Machine-learning estimates for known or invented materials (not first-principles results)

| Formula | Symmetry | System | Theory | E_surf [J m⁻²] |
|---|---|---|---|---|
| Mg2Y2O5 (0001) surface | R32 | - | ML-r2SCAN meta-GGA | 1.04 |
| Mn3B3Pd2Pt17Rh2 (0001) surface | R-3m | - | ML-r2SCAN meta-GGA | 1.41 |
| Zr3NiRh2Ga3 | P-62m | (11-20) surface | ML-r2SCAN meta-GGA | 1.97 |
| AuPd2 (013) surface | Pnma | - | ML-r²SCAN+rVV10 | 1.72 |
| KCs3At4 (001) surface | Pm | - | ML-r²SCAN+rVV10 | 0.18 |
| Ta2GaB2 | P4/mbm | (211) surface | ML-r2SCAN meta-GGA | 2.08 |
| MgCr8InSiSn (211) surface | F-43m | - | ML-r2SCAN meta-GGA | 1.50 |
| CaNiSiO4 | P21 | (10-2) surface | ML-r2SCAN meta-GGA | 0.97 |